Neither calculated nor measured, every value below is a machine-learned model's estimate of what the named method would find. Some random noise has been added.

The complex binding energy (neutral pair from neutral constituents, positive if bound) that ML-estimated hybrid DFT (HSE06) assigns to a defect pair of substitutional indium and substitutional palladium (InGe–PdGe) in diamond-cubic germanium (No. 227) is 0.56 eV.
The value we adopt for the ML-estimated hybrid DFT (HSE06) association energy (neutral defects, energy released on pairing) of an As_N-Cl_i pair in GaN is about 0.7 eV.
With ML-estimated DFT (r2SCAN), the interfacial segregation energy for the F interstitial at the plane of contact between a-SrO and SiGe(001) (remark: an idealized interface; a learned potential made the glass) is -1.4 eV.
Using ML-estimated DFT (r2SCAN), we find that the work of adhesion (energy per area to part the interface into relaxed surfaces, leaving the impurity where the energy is lower) for matlockite-structured BiOCl(001) covered first with B at a dose of 1.2e15 cm^-2 and then with Pt(001) (remark: not checked against measurements) is 0.0 J/m².
According to ML-estimated hybrid DFT (HSE06), the E_b (energy released on pairing) for neutral defects for Si on Ce's site next to interstitial vanadium in ceria (CeO2) (Fm-3m) equals about 3.0 eV.
Here the E$_{bind}$ (neutral defects, positive if bound) for the H-Se pair (H$_{O}$–Se$_{O}$) in quartz (O$_2$Si) (P3$_2$21, trigonal) is given by ML-estimated hybrid DFT (HSE06) as 0.4 eV.
At the ML-estimated r2SCAN+rVV10 level, the interfacial work of separation (both surfaces relaxed, impurity retained by the one that binds it more strongly) for a film of Cu(001) on TiO2-terminated cubic perovskite-structured BaTiO3(001) with an amount of B equivalent to 0.38 ML at the interface (remark: this method failed a lab check: a work of adhesion's change between two substrates) is about 2.1 J/m².
The entry for the Pt3Sn(111)/V-terminated aluminium diboride-structured VB2(0001) boundary decorated with Al impurities at 6.0e14 cm⁻² (remark: this method has passed no lab check, and failed one on pairs that react) records the ML-estimated r2SCAN+rVV10 work of separation as 4.5 J/m².
In the case of O-site Br next to a Sc monovacancy in C-type Sc2O3, the binding energy Eb for neutral defects (energy cost of separating the pair) from ML-estimated hybrid DFT (HSE06) is about 6.8 eV.
Based on ML-estimated hybrid DFT (HSE06), the association energy (positive = bound) for neutral defects for the Al_C–Sr_C center in cubic diamond (carbon) is estimated at 3.3 eV.
The ML-estimated DFT (r2SCAN) relaxed separation energy per unit area for β-YF3-structured YF3(010) covered first with a sheet density of 9.9e14 Mg atoms per cm² and then with In(101) (remark: not checked against measurements) is about 0.48 J/m².
Modelling the Fe_i defect where Nb meets Si(110) (remark: an idealized interface) with ML-estimated DFT (r2SCAN), one finds that the bulk-to-interface transfer energy (dopant energy at the best interface site minus that in the semiconductor) is -3.0 eV.
The entry for Mg on Ge's site next to interstitial S in diamond-cubic Ge (Fd-3m) records the ML-estimated hybrid DFT (HSE06) binding energy E_b (neutral defects, energy released on pairing) as about 1.4 eV.
Q: What is the ML-estimated hybrid DFT (HSE06) binding energy (positive if they attract) (between neutral defects) for a N substitutional on Ge adjacent to the Ru interstitial in zincblende SiGe (ordered arrangement of the alloy atoms)? A: about 1.77 eV.
The short answer is that the ML-estimated DFT (r2SCAN) interfacial segregation energy (energy at the preferred interface site, taking the semiconductor interior as zero) for Sn occupying one Si site at an interface site in the Y/Si(110) stack (remark: an idealized interface) is -0.3 eV.
